compound & symmetry & theory & surface energy σ [J/m^2] \\
\hline
orthorhombic Nb₂Co₃Ru₃(311) surface & Pmmm & ML-r2SCAN & 2.56 \\
monoclinic AgBe₂InSe₄(20-1) surface & Cm & ML-r²SCAN+rVV10 & 0.54 \\